Predictions of a model fitted to DFT for real and hypothetical materials.

ML-r2SCAN+rVV10 run on Cmcm Sr2Ta2O7(010) on R-3m CuRhO2(10-14) finished: shortest distance across = 2.09 Å
ML-r2SCAN+rVV10 run on P3121 GeO2(10-11) on P-3m1 SnS2(0001), fit 2 finished: shortest distance across = 1.98 Å
ML-r2SCAN+rVV10 run on cubic BP(100)/tetragonal SnO(001) interface finished: shortest distance across = 2.31 Å
ML-r2SCAN+rVV10 run on cubic ScAs(100)/MAX-phase Zr2InN(0001) interface finished: shortest distance across = 2.70 Å